Estimated by a model fitted to DFT

Calculations on interstitial Mo atoms with charge +2 in zinc-blende ZnTe with ML-r2SCAN yield a migration energy of 1.03 eV. Calculations on substitutional Mg on the W site with Mg at a site normally held by W as its nearest neighbour in bulk 2H-WS2 with ML-HSE06 yield a neutral-state association energy of 1.59 eV.